Estimated by a model fitted to DFT

beta-Si3N4, Ti-on-Si substitution adjacent to one K atom in place of a host Si atom by surrogate HSE06 (remark: shallow levels aren't counted) → CBM-referenced depth of ε(0/-1) 4.63 eV
α-quartz SiO2, O vacancy and Nb substituting for Si side by side by ML-predicted HSE06 (remark: shallow levels aren't counted) → +1/0 transition level relative to the CBM (downward) 3.45 eV
germanium, Te substituting for Ge beside As on the Ge site by ML-estimated HSE06 → energy lowering upon pairing, As_Ge(+1) + Te_Ge(+2) + e⁻ → As_Ge–Te_Ge(+2) -0.25 eV
β-Ga2O3, Ca on Ga's site next to Na on Ga's site by estimated HSE06 (remark: shallow levels aren't counted) → ε(-2/-3) referenced to the valence band edge 2.09 eV
monoclinic HfO2 [P21/c], complex of Si at a site normally held by Hf and Fe on the Hf sublattice at nearest-neighbour separation by ML-predicted HSE06 (remark: shallow levels aren't counted) → +1/0 ionization level above the VBM 0.82 eV
MgO [Fm-3m], lanthanum replacing a magnesium atom beside a chlorine atom occupying an oxygen site by estimated HSE06 (remark: shallow levels aren't counted) → +2/+1 charge-state transition energy above the VBM 6.29 eV
quartz-type GeO2, Si at a site normally held by Ge in the first coordination shell of one Ti atom in place of a host Ge atom by ML-HSE06 → binding energy of the complex formed via Si_Ge(0) + Ti_Ge(+1) → Si_Ge–Ti_Ge(+1) 0.18 eV
Hf0.5Zr0.5O2 in hafnia's polar orthorhombic form, with Hf and Zr in alternate (001) planes, complex of a Be atom occupying a Hf site and Mg substituting for Zr by ML-predicted HSE06 → complex binding energy for total charge -1 1.48 eV
α-Al2O3, vacant O site immediately neighbouring an extra Be atom between lattice sites by ML-HSE06 → stabilization energy of the pair in v_O(0) + Be_i(0) → v_O–Be_i(0) 1.52 eV
tetragonal SnO, Cl_O-Co_i pair by surrogate HSE06 → binding energy for E_F pinned at the valence band's top -0.58 eV
rutile SnO2, complex of the In_Sn substitutional defect and a single Mo atom replacing Sn at nearest-neighbour separation by ML-HSE06 → binding energy (positive if they attract) (In_Sn(-1) + Mo_Sn(+2) → In_Sn–Mo_Sn(+1)) 1.11 eV
c-silicon, Si self-interstitial paired with the vanadium interstitial by surrogate HSE06 (remark: shallow levels aren't counted) → trap level E$_{t}$ − E$_{v}$ (0/+1) 0.78 eV
C [Fd-3m], gallium replacing a carbon atom next to a missing carbon atom by ML-predicted HSE06 (remark: shallow levels aren't counted) → transition level above valence band (-2/-3) 4.26 eV
ZnO [P63mc], B on the Zn site paired with a Zn vacancy [-1], wurtzite by ML-r2SCAN → hopping barrier for long-range diffusion 2.03 eV
hafnon, HfSiO4, Sb_Hf substitution paired with Ti substituting for Hf by ML-predicted HSE06 (remark: shallow levels aren't counted) → +1/0 level relative to the VBM 3.4 eV
bixbyite In2O3 [Ia-3], nearest-neighbour pair of substitutional Ca on the In site and substitutional C on the O site by ML-HSE06 → binding energy of the +3 complex 1.85 eV
2H-AlN, As at a N site next to a Zn_Al substitution by ML-HSE06 (remark: shallow levels aren't counted) → transition level below conduction band (+3/+2) 5.05 eV
cuprite Cu2O, nearest-neighbour configuration of Al occupying one Cu site and the In_Cu substitutional defect by surrogate HSE06 → equilibrium binding energy at mid-gap -0.06 eV
bulk hexagonal BN, H interstitial beside substitutional Lu on the B sublattice by ML-predicted HSE06 (remark: shallow levels aren't counted) → +1/-1 charge-state transition energy above the VBM 3.47 eV
zinc-blende SiGe [F-43m], N-on-Si substitution and one As atom in place of a host Si atom on neighbouring sites, an ordered alloy by surrogate HSE06 → Fermi-level-dependent binding energy at mid-gap 0.35 eV
zinc-blende InP, Si on the In site beside an Al_In substitution by ML-HSE06 → fixed-charge binding energy (q = +1) -0.06 eV
zinc-blende AlAs, Ge_Al-P_Al complex by ML-HSE06 → energy gain upon Ge_Al(+1) + P_Al(0) → Ge_Al–P_Al(+1) 0.19 eV
zinc-blende CdTe, nearest-neighbor pair of a F interstitial and In on the Cd site by ML-predicted HSE06 → binding energy (positive if they attract) (between neutral defects) 1.74 eV
4H-SiC, C_i defect as a nearest neighbour of interstitial Na by ML-HSE06 → binding energy (positive if they attract) (C_i(0) + Na_i(+1) → C_i–Na_i(+1)) 0.61 eV
Sc2O3 [Ia-3], migration of interstitial Hf, bixbyite, charge +4 by ML-r2SCAN → rate-limiting migration barrier 2.17 eV
anatase (TiO2), complex of calcium replacing a titanium atom and iron replacing a titanium atom by ML-predicted HSE06 → pair binding energy at total charge -2 0.15 eV
rhombohedral LaAlO3, Cl occupying one O site in the first coordination shell of Se on the O sublattice by ML-estimated HSE06 → association energy for Cl_O(+1) + Se_O(+2) → Cl_O–Se_O(+3) 0.16 eV
zinc-blende GaAs, complex of Zn substituting for Ga and Zr at a site normally held by Ga at nearest-neighbour separation by ML-estimated HSE06 → neutral complex dissociation energy 1.67 eV
tungstenite (WS2) [P63/mmc], vacant W site directly beside one Be atom in place of a host W atom by surrogate HSE06 → binding energy (positive if they attract) (Be_W(-1) + v_W(0) → Be_W–v_W(-1)) 1.43 eV
monoclinic ZrO2 [P21/c], Ba_Zr-Ga_Zr pair by ML-HSE06 → binding energy associated with Ba_Zr(0) + Ga_Zr(-1) → Ba_Zr–Ga_Zr(-1) 1.66 eV
InGaZnO4 [P2/m], 1NN complex of substitutional Re on the In site with substitutional Cd on the Zn site, an ordered alloy by ML-estimated HSE06 → binding energy of the complex formed via Cd_Zn(0) + Re_In(+2) → Cd_Zn–Re_In(+2) 0.13 eV
cubic Y2O3 [Ia-3], Ga on O's site next to interstitial K by ML-estimated HSE06 → binding energy (positive if they attract) (between neutral defects) 2.63 eV